Approximate values: calculated results with some random noise added.

For Ga on Ge's site next to Sb on Ge's site in diamond-cubic Ge (Fd-3m), the lowest energy found relative to the nearest-neighbour configuration for defects 4.71 Å apart in charge state 0 expected from approximate r²SCAN is about 0.23 eV.
Note on tellurium replacing germanium or silicon at the interface of Si<sub>0.5</sub>Ge<sub>0.5</sub> grown on (001)-oriented germanium (0.78×10¹⁴ cm⁻²) (remark: the alloy is an ordered stand-in): bulk-to-interface segregation energy ΔE<sub>seg</sub> (Si<sub>0.5</sub>Ge<sub>0.5</sub> bulk reference) with approximate r²SCAN is about 0.06 eV.
In the case of Ge-doped Ir at 600 K, the free energy of grain boundary segregation from approximate r²SCAN is -1.10 eV.
For the Zn<sub>Y</sub> defect in C-type Y<sub>2</sub>O<sub>3</sub> (remark: some electrons of Zn_Y(-3) may be the host's own), the (1-/3-) thermodynamic transition level above the valence band edge at the approximate PBE0 level of theory is about 5.92 eV.
Q: What is the approximate r2SCAN+rVV10 work of adhesion W<sub>adh</sub> for rigid separation for monolayer PdSe2 on Ti(10-11) (remark: the sheet didn't stay whole)? A: about 6.6 J m⁻².
For the energy of the highest-lying transition state in which the impurity atom moves for migration of the S<sub>Se</sub>–V<sub>Se</sub> pair in zinc-blende ZnSe (F-43m, q=+2), the approximate HSE06 value is about 1.6 eV.
What does approximate r²SCAN give for the complex binding energy ((Ge<sub>Ga</sub>-Li<sub>Ga</sub>)<sup>1+</sup> from Ge<sub>Ga</sub><sup>1+</sup> + Li<sub>Ga</sub><sup>0</sup>, isolated defects minus complex) of the (Ge<sub>Ga</sub>–Li<sub>Ga</sub>) defect complex in wurtzite GaN? -0.14 eV.
This section concerns the (Nb<sub>Hf</sub>–V<sub>Hf</sub>) defect complex in monoclinic HfO<sub>2</sub> (remark: the host may rearrange around Nb_Hf–v_Hf(0); Nb_Hf–v_Hf can rearrange into a lower defect; the host may rearrange around v_Hf(0)), whose complex binding energy (neutral pair from neutral constituents, isolated defects minus complex) in approximate HSE06 is about 1.7 eV.
